{"formula": "La₂InCrO₆", "sg": "R3", "case": "neutral vacancy on the oxygen sublattice", "xc": "ML-r2SCAN meta-GGA", "change of the net moment by a vacancy [μB]": 0.005}
{"formula": "Mg₁₂WSi₃", "sg": "Pmmm", "xc": "ML-r2SCAN meta-GGA", "reflectance (550 nm) [%]": 63.9}
{"formula": "C7H13InO2", "sg": "P42/mnm", "xc": "ML-HSE06 hybrid DFT", "predicted band gap with spin-orbit coupling [eV]": 4.56}
{"formula": "Mg₃CdTe₄", "sg": "P4̄3m", "case": "palladium-for-magnesium substitution, at the chemical potential limit most favorable to the defect", "xc": "ML-r²SCAN+rVV10 with HSE06 band edges", "remark": "further charges may be stable", "formation energy with Fermi level at valence band top (charge +1) [eV]": 0.98}